Estimates, from a fitted model

# ML-estimated band gap [electronvolts]
C2MnSr, 0.93
BeGeP2, 1.83
La1.98Nd0.02O3, 5.42
BaLu6ZrSe9S3, 1.45
BaCu1.96Ag0.04Se2, 1.68
V4CuNiO12, 1.68
Zn4.95Pd0.05S4Se, 3.14
cubic Cd1.45Yb0.99V0.11Sn0.45O4 [Fd-3m], 3.38
LiMn0.2Mg0.8O2, 2.25
Ba3Bi2Te2S4, 0.87
tetragonal In0.65Ga1.35HgSe4 [I-4], 1.82
orthorhombic CsBi(SeO3)2 [Pnma], 3.60
Ga0.1In0.9P, 1.48
RhSn3As0.6P2.4, 0.62
CdCeKO3, 2.90
Rb2TeS3, 2.26